{"formula": "monoclinic Mg2Sc2In8CoRh2", "sg": "P2_1/m", "xc": "ML-DFT (r2SCAN)", "rms Fermi velocity ⟨v_F²⟩^(1/2) [×10⁵ m/s]": 4.38}
{"formula": "hexagonal Tb3O", "sg": "P6_322", "xc": "ML-DFT (r2SCAN)", "rms Fermi velocity ⟨v_F²⟩^(1/2) [×10⁵ m/s]": 2.16}
{"formula": "orthorhombic TiCo5Fe6", "sg": "Immm", "xc": "ML-DFT (r2SCAN)", "rms Fermi velocity ⟨v_F²⟩^(1/2) [×10⁵ m/s]": 4.98}
{"formula": "monoclinic Ge2Bi2Te", "sg": "Cm", "xc": "ML-r2SCAN+rVV10", "rms Fermi velocity ⟨v_F²⟩^(1/2) [×10⁵ m/s]": 7.22}
{"formula": "hexagonal GaNi3TePd7", "sg": "P-62m", "xc": "ML-DFT (r2SCAN)", "rms Fermi velocity ⟨v_F²⟩^(1/2) [×10⁵ m/s]": 2.77}
{"formula": "orthorhombic MgCu14Sn2Pd5Au", "sg": "Amm2", "xc": "ML-DFT (r2SCAN)", "rms Fermi velocity ⟨v_F²⟩^(1/2) [×10⁵ m/s]": 6.87}
{"formula": "La2Al2Zn2Au", "sg": "Cmcm", "xc": "ML-DFT (r2SCAN)", "rms Fermi velocity ⟨v_F²⟩^(1/2) [×10⁵ m/s]": 3.79}
{"formula": "hexagonal Sc3Pt2Ga3", "sg": "P-62m", "xc": "ML-DFT (r2SCAN)", "rms Fermi velocity ⟨v_F²⟩^(1/2) [×10⁵ m/s]": 5.16}